compound, space group, functional, estimated band gap [eV]
NbTiCN, Imm2, ML-r2SCAN, 0.00
Mg7In2, P-3m1, ML-r2SCAN, 0.00
Pt2Bi10Ni3Zr20, P-3c1, ML-r2SCAN+D4, 0.00
Sr2Cu4GeAs3, P-4m2, ML-r2SCANh, 0.00